{"formula": "LaP3", "sg": "C2/m", "xc": "ML-r²SCAN", "average sound velocity [km/s]": 3.16}
{"formula": "La8Au2Sn", "sg": "C2/m", "xc": "ML-r²SCAN", "average sound velocity [km/s]": 1.60}
{"formula": "Sr2Pd4AlGe3", "sg": "P-4m2", "xc": "ML-r²SCAN", "average sound velocity [km/s]": 2.35}
{"formula": "Ba4NaBiSe", "sg": "P2/m", "xc": "ML-r2SCAN+rVV10", "average sound velocity [km/s]": 1.53}
{"formula": "Sr2CaScTe4", "sg": "P2/m", "xc": "ML-r2SCAN+rVV10", "average sound velocity [km/s]": 2.61}
{"formula": "ordered Mg0.25Cd0.75Se", "sg": "Cmme", "xc": "ML-r²SCAN", "average sound velocity [km/s]": 1.95}
{"formula": "La2Ni", "sg": "P-62m", "xc": "ML-r²SCAN", "average sound velocity [km/s]": 1.44}
{"formula": "SrCa4Ge4Pd7", "sg": "Fmm2", "xc": "ML-r²SCAN", "average sound velocity [km/s]": 2.40}
{"formula": "Sr2MgHgGeTe7", "sg": "Cm", "xc": "ML-r2SCAN+rVV10", "average sound velocity [km/s]": 1.65}
{"formula": "Zr4SiSbSe2", "sg": "P2/m", "xc": "ML-r2SCAN+rVV10", "average sound velocity [km/s]": 3.32}
{"formula": "YAg2Cu4", "sg": "I4/mmm", "xc": "ML-r²SCAN", "average sound velocity [km/s]": 2.20}
{"formula": "Rb2Se", "sg": "Cmcm", "xc": "ML-r²SCAN", "average sound velocity [km/s]": 1.55}
{"formula": "MgHfGaGe", "sg": "P4mm", "xc": "ML-r²SCAN", "average sound velocity [km/s]": 2.97}
{"formula": "Bi3Sc5Se12", "sg": "C2/m", "xc": "ML-r²SCAN", "average sound velocity [km/s]": 2.22}
{"formula": "Sc8ON7", "sg": "Fm-3m", "xc": "ML-r²SCAN", "average sound velocity [km/s]": 6.80}
{"formula": "Sr12Ta3Rh4Au10", "sg": "P4/nmm", "xc": "ML-r²SCAN", "average sound velocity [km/s]": 1.80}
{"formula": "Fe2Pb3Nb(PO4)6", "sg": "P-1", "xc": "ML-r2SCAN+U", "average sound velocity [km/s]": 2.90}
{"formula": "Co4Ge3InO12", "sg": "P1", "xc": "ML-r²SCAN", "average sound velocity [km/s]": 3.81}
{"formula": "Nb2CrC3", "sg": "I4/mmm", "xc": "ML-r²SCAN", "average sound velocity [km/s]": 5.87}
{"formula": "Cu3Ga4V6O24", "sg": "P1", "xc": "ML-r2SCAN+U", "average sound velocity [km/s]": 3.64}
{"formula": "Zr2AlNiSnGe", "sg": "P4/nmm", "xc": "ML-r²SCAN", "average sound velocity [km/s]": 3.36}
{"formula": "BaAl3CoO7", "sg": "P-1", "xc": "ML-r²SCAN", "average sound velocity [km/s]": 3.69}
{"formula": "Cu6PdGe", "sg": "P-6m2", "xc": "ML-r²SCAN", "average sound velocity [km/s]": 2.48}
{"formula": "KReBrCl3", "sg": "Ama2", "xc": "ML-r2SCAN+rVV10", "average sound velocity [km/s]": 1.53}